## CuZn(110)/LiF(110) stack
ML-r2SCAN+rVV10 results
remark: this method failed a lab check
interface separation energy: 0.48 J/m2

## K(110)/PtCoO2(11−20) stack
ML-r2SCAN+rVV10 results
remark: this method failed a lab check
interface separation energy: 1.66 J/m2

## CoAl(110)/B-terminated ScB2(0001) stack
ML-r2SCAN+rVV10 results
remark: this method failed a lab check
interface separation energy: 4.89 J/m2

## Zn(0001)/Pb-terminated PbTiO3(100) stack
ML-r2SCAN+rVV10 results
remark: this method failed a lab check
interface separation energy: 0.58 J/m2

## Mo(110)/Pt2Si(101) stack
ML-r2SCAN+rVV10 results
remark: this method failed a lab check
interface separation energy: 3.82 J/m2

## Rh(001)/HfSi(210) stack
ML-r2SCAN+rVV10 results
remark: this method failed a lab check
interface separation energy: 5.06 J/m2

## RuAl(110)/B-terminated TiB2(0001) stack
ML-r2SCAN+rVV10 results
remark: this method failed a lab check
interface separation energy: 4.98 J/m2

## Cu(001)/Li3PO4(110) stack
ML-r2SCAN+rVV10 results
remark: this method failed a lab check
interface separation energy: 0.52 J/m2

## Au(111)/Sc-terminated ScB2(0001) stack
ML-r2SCAN+rVV10 results
remark: this method failed a lab check
interface separation energy: 3.91 J/m2

## Ir(111)/Al-terminated Nb2AlC(0001) stack
ML-r2SCAN+rVV10 results
remark: this method failed a lab check
interface separation energy: 5.03 J/m2

## Ti(0001)/AlF3(11−20) stack
ML-r2SCAN+rVV10 results
remark: this method failed a lab check
interface separation energy: 1.42 J/m2

## Ga(010) on BaO(110) (rock salt structure)
ML-r2SCAN+rVV10 results
remark: this method failed a lab check
interface separation energy: 1.30 J/m2

## Cr(110)/YPO4(100) stack
ML-r2SCAN+rVV10 results
remark: this method failed a lab check
interface separation energy: 1.10 J/m2

## Pt(001)/MoO2(010) stack
ML-r2SCAN+rVV10 results
remark: this method failed a lab check
interface separation energy: 1.43 J/m2

## Rh(001)/Nb2C(01−12) stack
ML-r2SCAN+rVV10 results
remark: this method failed a lab check
interface separation energy: 4.83 J/m2

## W(110)/TeO2(100) stack
ML-r2SCAN+rVV10 results
remark: this method failed a lab check
interface separation energy: 3.48 J/m2

## Na(110)/Y2SiO5(−111) stack
ML-r2SCAN+rVV10 results
remark: this method failed a lab check
interface separation energy: 0.65 J/m2

## Cr(110)/Al2SiO5(101) stack
ML-r2SCAN+rVV10 results
remark: this method failed a lab check
interface separation energy: 1.40 J/m2

## CuAu(101)/MgWO4(010) stack
ML-r2SCAN+rVV10 results
remark: this method failed a lab check
interface separation energy: 0.59 J/m2

## Cr(110)/HfGeO4(001) stack
ML-r2SCAN+rVV10 results
remark: this method failed a lab check
interface separation energy: 2.31 J/m2

## Bi(0001)/IrO2(110) stack
ML-r2SCAN+rVV10 results
remark: this method failed a lab check
interface separation energy: 1.58 J/m2

## Mo(110)/SrO-terminated SrTiO3(001) stack
ML-r2SCAN+rVV10 results
remark: this method failed a lab check
interface separation energy: 1.05 J/m2

## AgMg(110)/diamond-structured C(111) stack
ML-r2SCAN+rVV10 results
remark: this method failed a lab check
interface separation energy: 1.01 J/m2

## V(110) on PbF2(110) (fluorite structure)
ML-r2SCAN+rVV10 results
remark: this method failed a lab check
interface separation energy: 2.11 J/m2